Estimates from a network trained on simulations for materials that may not exist (not calculations).

PaOTeBr (No. 160); ML-r2SCAN+rVV10 shifted to the HSE06 gap; Vd: 6.8
C22H18Rh4I4N4S2 (No. 2); ML-r2SCAN+SOC; r2SCAN band gap with spin-orbit coupling: 0.96 eV
TbMnGe (Pnma); ML-r2SCAN meta-GGA; elastic anisotropy (universal index): 0.37
SrAgScS3 (P21/m), at 300 K; ML-r2SCAN+rVV10; phonon thermal conductivity: 1.43 W/m-K
Pd2GaTe3 (No. 164); ML-r2SCAN+rVV10; interband ε2 at 0.5 eV: 70
Rb2Li2PaS4 (No. 12); ML-r2SCAN+rVV10; estimated direct band gap deformation potential ∂Eg,dir/∂ln V: 0.84 eV
Fr2YTlBr6 (No. 225); ML-r2SCAN+rVV10; electron DOS effective mass: 2.53 m0
Ba2Pd2Ag (No. 71); ML-r2SCAN meta-GGA; calculated density: 7.42 g/cm³